According to ML-HSE, orthorhombic Nd3InS6 (space group Cmc21) (remark: 4f levels left out) has an estimated band gap of 2.93 eV.
At the ML-HSE level, tetragonal Ba2LaAl2FeO8 (space group P4/mmm) shows an estimated band gap of 2.95 eV.
At the ML-HSE level, Cs2SrF4 (space group Pbam) shows an estimated band gap of 7.45 eV.
According to ML-HSE, HgAl2O4 (space group Fd-3m) has an estimated band gap of 2.88 eV.
According to ML-HSE, CsIO4 (space group I41/a) has an estimated band gap of 4.77 eV.
At the ML-HSE level, monoclinic Cs11Cr3Mo4O25 (space group P21) shows an estimated band gap of 2.42 eV.
According to ML-HSE, Mg6Bi3Sb (space group R-3) has an estimated band gap of 0.89 eV.
At the ML-HSE level, monoclinic SrCaNiF7 (space group P21/c) shows an estimated band gap of 3.25 eV.